| compound | space group | system | theory | remark | result |
|---|---|---|---|---|---|
| Ca₃LaSi₂N₄F₅ | Cm, No. 8 | - | ML-DFT (r2SCAN) | - | electronic permittivity 3.60 |
| (301) Ag₅CdTm₂ surface | Im3̄, No. 204 | - | ML-DFT (r2SCAN) | - | work function 3.83 eV |
| Be2Cd6Se2S9 | I-42m | S migration by the vacancy mechanism, charge: -2, path: the easiest | ML-r²SCAN on a learned potential's paths | - | migration barrier 0.99 eV |
| V6GaNi12Pt | P21/m | - | ML-DFT (r2SCAN) | - | shear modulus 89 GPa |
| (001) Rh₃Sb₄ surface | C2/m, No. 12 | - | ML-DFT (r2SCAN) | - | work function 4.62 eV |
| BiGaO₃–Ba₀.₅Sr₀.₅Hf₀.₂₅Sn₀.₇₅O₃ heterointerface, (001) orientation, at the in-plane lattice constant of KSbO₃ | - | - | an ML model of a dielectric-dependent hybrid + spin-orbit coupling | this method failed a lab check | hole barrier from the first layer into the second 1.53 eV |
| Mg–Al–Si–O glass (16.8 at.% Mg, 12.7 at.% Al, 11.5 at.% Si and 58.9 at.% O) | - | - | ML-hybrid DFT (HSE06) | a learned potential made the glass | estimated gap with tail states 5.19 eV |
| (100) ReOI₂ surface | Fddd, No. 70 | - | ML-r²SCAN+rVV10 | - | ionization potential 5.15 eV |
| Si–Al–Zr–Bi–O glass (13.4 at.% Si, 13 at.% Al, 5.4 at.% Zr, 4.3 at.% Bi and 63.8 at.% O) | - | - | ML-r²SCAN+rVV10 | a learned potential made the glass | density 3.89 g/cm³ |
| amorphous Al68Mg32 oxynitride with 12% N | - | - | ML-r²SCAN with HSE06's shift | a learned potential made the glass; this method failed a lab check | estimated Tauc gap 4.54 eV |
| LaPd₃(111)/Hf₃Al₃C₅(0001) | - | - | ML-r²SCAN+rVV10 | this method failed a lab check | work of separation 2.87 J/m² |
| Ga₂Te₂S | R3m, No. 160 | - | ML-r²SCAN and r²SCAN+rVV10 | - | electronic permittivity 8.2 |
| Hf–P–Zr–O glass (18 at.% Hf, 10.4 at.% P, 3.2 at.% Zr and 68.4 at.% O) | - | - | ML-r²SCAN with HSE06's shift | a learned potential made the glass; this method failed a lab check | estimated Tauc gap 5.74 eV |
| ZnW₃P₂Se₆ | R3m, No. 160 | temperature: 300 | ML-r²SCAN+rVV10 | - | mean lattice thermal conductivity with one isotope of each element at 300 K by the Boltzmann equation in r2SCAN 25.1 W/(m K) |
| ZrS₂ | R3̄m, No. 166 | Ti(Zr) center, defect formation energy minimized over growth conditions | ML-r²SCAN+rVV10 with HSE06 band edges | further charges may be stable | formation energy with Fermi level in mid gap 0.38 eV |
| (112) AlGaZn₂Ba surface | I4mm, No. 107 | - | ML-DFT (r2SCAN) | - | work function 3.33 eV |
| Nb₃YSi₄ | R3̄m, No. 166 | V(Si)⁰ center, at the Si-rich extreme | ML-DFT (r2SCAN) | - | formation energy 1.52 eV |
| (151) H₃In₄ surface | Cmmm, No. 65 | - | ML-r²SCAN+rVV10 | - | work function 3.95 eV |
| (110) RuScNb₆ surface | I4/mmm, No. 139 | - | ML-DFT (r2SCAN) | - | surface energy 2.17 J/m² |
| As₂Ge₂O₇ | Fd3̄m, No. 227 | - | ML-DFT (r2SCAN) | - | estimated band gap 3.03 eV |
| amorphous Be2Y2O5 on GaAs | - | - | ML-r²SCAN with hybrid band edges | a learned potential made the glass; this method failed a lab check | electron barrier 2.37 eV |
| amorphous SiO₂/HfO₂ with a mixed-oxide dipole layer (75% V, 25% Sn) | - | - | ML-DFT (r2SCAN) | a learned potential made the glass; this method failed a lab check; the HfO2 is largely crystalline | threshold shift -0.178 V |
| (011) LaAc₂Li₃Ba₃Te₉ surface | P1̄, No. 2 | from the bulk band edges | ML-r²SCAN+rVV10 | - | ionization potential 5.12 eV |
| C₁₀H₁₂Co₂N₂S₁₀ | P2₁/c, No. 14 | - | ML-r²SCAN+rVV10 | - | mean electron effective mass 4.9 electron masses |